Compound & Space group & Case & Method & Remark & Result \\
\hline
Ta$_{5}$Si$_{8}$ & I4/mcm & tantalum diffusing interstitially, path: the easiest & ML-r2SCAN on a learned potential's paths & - & diffusion barrier 1.0 eV \\
amorphous Si$_{0.87}$Al$_{0.13}$O$_{0.528}$N$_{0.938}$ & - & - & ML-r2SCAN with HSE06's shift & a learned potential made the glass; this method failed a lab check & estimated optical band gap (Tauc) 5.0 eV \\
WY$_{6}$O$_{12}$ & R$\bar{3}$ & (10$\bar{1}$1) face, from the bulk band edges & ML-DFT-r2SCAN & - & E$_{vac}$ − E$_{VBM}$ 6.5 eV \\
Th$_{7}$PuO$_{16}$ & R$\bar{3}$m & - & ML-DFT-r2SCAN & - & E$_{f}$ -3.9 eV/atom \\
MnPtAl2 & P4/mmm & (100) surface & ML-DFT-r2SCAN & - & E$_{ads}$(Cl) from r2SCAN -1.8 eV \\
Ga$_{2}$Ba$_{4}$O & P2$_{1}$/m & oxygen vacancy hopping, path: the easiest & ML-r2SCAN on a learned potential's paths & - & diffusion barrier 1.7 eV \\
amorphous As$_{40}$Ge$_{28}$Te$_{32}$ & - & - & ML-r2SCAN with HSE06's shift & a learned potential made the glass; this method failed a lab check & estimated optical band gap (Tauc) 0.6 eV \\
PbSn$_{0.5}$Ti$_{0.5}$O$_{3}$/BiLuO$_{3}$ interface on a (001) PbZr$_{0.75}$Sn$_{0.25}$O$_{3}$ substrate & - & - & an ML model of a dielectric-dependent hybrid+SOC & this method failed a lab check & barrier height for electrons going from the first layer to the second layer 0.7 eV \\